A fitted model's guesses for materials that may not exist (not simulated directly)

CsF(100) (Fm3̄m)/ZnO(0001)A (P6₃mc) heterojunction by ML-r²SCAN+rVV10 with HSE06 band edges -> VBO (film − the substrate) -2.64 eV
Cs₂SiS₃ (P1̄, no. 2) by ML-r²SCAN+rVV10 (remark: without LO-TO splitting) -> highest Γ-point phonon frequency 591 1/cm
Ba₇H₁₂Cl₂ (P6̄, no. 174) by ML-DD-r²SCANH with spin-orbit coupling -> estimated energy band gap 5.35 eV
Tl₃SbP₂F₁₈ (Cmc2₁, no. 36) by ML-r²SCAN -> elastic shear modulus 5.1 GPa